amorphous SiO2/HfO2 with an oxide layer of 75% La and 25% Ta
functional: ML-r2SCAN
remark: a learned potential made the glass; this method failed a lab check; the HfO2 is largely crystalline
ΔVT: -0.501 V

amorphous SiO2/HfO2 with an oxide layer of 75% Ta and 25% Pb
functional: ML-r2SCAN
remark: a learned potential made the glass; this method failed a lab check; the HfO2 is largely crystalline
ΔVT: -0.377 V

amorphous SiO₂/HfO₂ with a mixed-oxide dipole layer (50% In, 50% Mg)
functional: ML-r2SCAN
remark: a learned potential made the glass; this method failed a lab check; the HfO2 is largely crystalline
ΔVT: -0.270 V

amorphous SiO2/HfO2 with an oxide layer of 50% W and 50% Na
functional: ML-r2SCAN
remark: a learned potential made the glass; this method failed a lab check; the HfO2 is largely crystalline
ΔVT: -1.012 V

amorphous SiO2/HfO2 with an oxide layer of 50% Ge and 50% Bi
functional: ML-r2SCAN
remark: a learned potential made the glass; this method failed a lab check; the HfO2 is largely crystalline
ΔVT: -0.491 V

amorphous SiO₂/HfO₂ with a mixed-oxide dipole layer (75% Sn, 25% Ga)
functional: ML-r2SCAN
remark: a learned potential made the glass; this method failed a lab check; the HfO2 is largely crystalline
ΔVT: 0.019 V

amorphous SiO2/HfO2 with an oxide layer of 75% Dy and 25% Bi
functional: ML-r2SCAN
remark: a learned potential made the glass; this method failed a lab check; the HfO2 is largely crystalline
ΔVT: -0.522 V

amorphous SiO₂/HfO₂ with a mixed-oxide dipole layer (75% Na, 25% Ge)
functional: ML-r2SCAN
remark: a learned potential made the glass; this method failed a lab check; the HfO2 is largely crystalline
ΔVT: -1.225 V

amorphous SiO₂/HfO₂ stack with an oxide layer whose cations are 50% lanthanum and 50% lutetium at a combined areal density of 3.6×10¹⁴ cm⁻²
functional: ML-r2SCAN
remark: a learned potential made the glass; this method failed a lab check; the HfO2 is largely crystalline
ΔVT: -0.449 V

amorphous SiO₂/HfO₂ with a mixed-oxide dipole layer (75% Ta, 25% Lu)
functional: ML-r2SCAN
remark: a learned potential made the glass; this method failed a lab check; the HfO2 is largely crystalline
ΔVT: -0.084 V

amorphous SiO₂/HfO₂ with a mixed-oxide dipole layer (75% Th, 25% Rb)
functional: ML-r2SCAN
remark: a learned potential made the glass; this method failed a lab check; the HfO2 is largely crystalline
ΔVT: -0.840 V

amorphous SiO₂/HfO₂ with a mixed-oxide dipole layer (50% Sr, 50% V)
functional: ML-r2SCAN
remark: a learned potential made the glass; this method failed a lab check; the HfO2 is largely crystalline
ΔVT: -0.622 V

amorphous SiO₂/HfO₂ with a mixed-oxide dipole layer (50% Ac, 50% Sm)
functional: ML-r2SCAN
remark: a learned potential made the glass; this method failed a lab check; the HfO2 is largely crystalline
ΔVT: -0.558 V

a-SiO₂/scandium oxide/a-HfO₂ heterostructure with an interlayer cation sheet density of 10.9×10¹⁴ cm⁻²
functional: ML-r2SCAN
remark: a learned potential made the glass; this method failed a lab check; the HfO2 is largely crystalline
ΔVT: -0.118 V

amorphous SiO2/HfO2 with an oxide layer of 75% Mg and 25% Tl
functional: ML-r2SCAN
remark: a learned potential made the glass; this method failed a lab check; the HfO2 is largely crystalline
ΔVT: -0.613 V

amorphous SiO2/HfO2 with an oxide layer of 75% Pm and 25% Zr
functional: ML-r2SCAN
remark: a learned potential made the glass; this method failed a lab check; the HfO2 is largely crystalline
ΔVT: -0.441 V

a-SiO₂/uranium oxide/a-HfO₂ heterostructure with an interlayer cation sheet density of 10.9×10¹⁴ cm⁻²
functional: ML-r2SCAN
remark: a learned potential made the glass; this method failed a lab check; the HfO2 is largely crystalline
ΔVT: -0.257 V

amorphous SiO2/HfO2 with an oxide layer of 50% Ag and 50% Eu
functional: ML-r2SCAN
remark: a learned potential made the glass; this method failed a lab check; the HfO2 is largely crystalline
ΔVT: -0.844 V

amorphous SiO₂/HfO₂ with a mixed-oxide dipole layer (75% Be, 25% Nd)
functional: ML-r2SCAN
remark: a learned potential made the glass; this method failed a lab check; the HfO2 is largely crystalline
ΔVT: -0.143 V

amorphous SiO₂/HfO₂ with a mixed-oxide dipole layer (75% Ba, 25% Ra)
functional: ML-r2SCAN
remark: a learned potential made the glass; this method failed a lab check; the HfO2 is largely crystalline
ΔVT: -1.321 V

amorphous SiO₂/HfO₂ stack with an oxide layer whose cations are 50% beryllium and 50% tin at a combined areal density of 10.9×10¹⁴ cm⁻²
functional: ML-r2SCAN
remark: a learned potential made the glass; this method failed a lab check; the HfO2 is largely crystalline
ΔVT: 0.024 V

amorphous SiO2/HfO2 with an oxide layer of 75% Zr and 25% Y
functional: ML-r2SCAN
remark: a learned potential made the glass; this method failed a lab check; the HfO2 is largely crystalline
ΔVT: -0.152 V

amorphous SiO2/HfO2 with an oxide layer of 75% Sr and 25% Te
functional: ML-r2SCAN
remark: a learned potential made the glass; this method failed a lab check; the HfO2 is largely crystalline
ΔVT: -1.024 V

amorphous SiO₂/HfO₂ stack with an oxide layer whose cations are 50% terbium and 50% rubidium at a combined areal density of 3.6×10¹⁴ cm⁻²
functional: ML-r2SCAN
remark: a learned potential made the glass; this method failed a lab check; the HfO2 is largely crystalline
ΔVT: -1.206 V

amorphous SiO2/HfO2 with an oxide layer of Ra, at 3.6×10¹⁴ cations/cm²
functional: ML-r2SCAN
remark: a learned potential made the glass; this method failed a lab check; the HfO2 is largely crystalline
ΔVT: -1.120 V

amorphous SiO₂/HfO₂ with a mixed-oxide dipole layer (75% Mg, 25% Mo)
functional: ML-r2SCAN
remark: a learned potential made the glass; this method failed a lab check; the HfO2 is largely crystalline
ΔVT: -0.279 V

amorphous SiO₂/HfO₂ with a mixed-oxide dipole layer (75% Sc, 25% Sn)
functional: ML-r2SCAN
remark: a learned potential made the glass; this method failed a lab check; the HfO2 is largely crystalline
ΔVT: -0.148 V

amorphous SiO₂/HfO₂ with a mixed-oxide dipole layer (50% Eu, 50% Pm)
functional: ML-r2SCAN
remark: a learned potential made the glass; this method failed a lab check; the HfO2 is largely crystalline
ΔVT: -0.494 V

amorphous SiO₂/HfO₂ with a mixed-oxide dipole layer (75% Nd, 25% Y)
functional: ML-r2SCAN
remark: a learned potential made the glass; this method failed a lab check; the HfO2 is largely crystalline
ΔVT: -0.545 V

amorphous SiO₂/HfO₂ with a mixed-oxide dipole layer (50% Al, 50% Ge)
functional: ML-r2SCAN
remark: a learned potential made the glass; this method failed a lab check; the HfO2 is largely crystalline
ΔVT: 0.121 V

amorphous SiO₂/HfO₂ with a mixed-oxide dipole layer (75% Na, 25% Ra)
functional: ML-r2SCAN
remark: a learned potential made the glass; this method failed a lab check; the HfO2 is largely crystalline
ΔVT: -1.593 V

amorphous SiO₂/HfO₂ with a mixed-oxide dipole layer (50% Bi, 50% Tc)
functional: ML-r2SCAN
remark: a learned potential made the glass; this method failed a lab check; the HfO2 is largely crystalline
ΔVT: -0.451 V